Surrogate-model predictions

Q: What does estimated r²SCAN+rVV10 give for WC(11$\bar{2}$0) on a Cd(10$\bar{1}$0) substrate?
A: The work of separation is 2.33 J/m².

Q: What does estimated r²SCAN+rVV10 give for Pnnm CuSe2(010) on P4/mmm TiAl(001)?
A: The work of separation is 4.28 J/m².